Surrogate-model predictions for materials that may not exist (not first-principles results):

With ML-r2SCAN, we obtain for orthorhombic RbY₁₂Ge₁₀Te₂ (Cmmm, no. 65) a Drude plasma frequency calculated with r2SCAN of 2.08 eV.